Surrogate-model predictions

monoclinic HfO2 (P21/c), first-neighbour pair formed by Mn on the Hf sublattice and the Lu_Hf substitutional defect / estimated HSE06 (remark: shallow levels aren't counted) / -2/-3 charge-state transition energy above the VBM: 3.13 eV
SiC (P63mc), substitutional Ta on the C sublattice diffusing with a C vacancy in the +1 charge state, 4H / ML-r2SCAN / activation energy for migration: 5.33 eV